A fitted model's guesses for known or invented materials

ML MoSe2/CoSi2(110) interface by ML-r2SCAN+rVV10 → work of adhesion W_adh for rigid separation 0.7 J/m2
ML WSSe (Se side down)/Rh(110) interface by ML-r2SCAN+rVV10 → work of adhesion W_adh for rigid separation 1.4 J/m2
ML PdSe2/Ir(111) interface by ML-r2SCAN+rVV10 → work of adhesion W_adh for rigid separation 2.7 J/m2
ML TiS3/Ca2N interface by ML-r2SCAN+rVV10 → work of adhesion W_adh for rigid separation 2.9 J/m2
ML GaSe/graphite interface by ML-r2SCAN+rVV10 → work of adhesion W_adh for rigid separation 0.3 J/m2
ML SnS2/Sn(101) interface by ML-r2SCAN+rVV10 → work of adhesion W_adh for rigid separation 0.5 J/m2
ML GeS/Al(110) interface by ML-r2SCAN+rVV10 → work of adhesion W_adh for rigid separation 1.1 J/m2
ML TiS3/Pd(111) interface by ML-r2SCAN+rVV10 → work of adhesion W_adh for rigid separation 1.7 J/m2
ML SnS2/Pb(110) interface by ML-r2SCAN+rVV10 → work of adhesion W_adh for rigid separation 0.5 J/m2
ML GeSe/Mo(111) interface by ML-r2SCAN+rVV10 → work of adhesion W_adh for rigid separation 4.5 J/m2
ML α-In2Se3 (tetrahedral In down)/Ru(0001) interface by ML-r2SCAN+rVV10 → work of adhesion W_adh for rigid separation 2.2 J/m2
ML α-In2Se3 (tetrahedral In down)/Re(0001) interface by ML-r2SCAN+rVV10 → work of adhesion W_adh for rigid separation 3.0 J/m2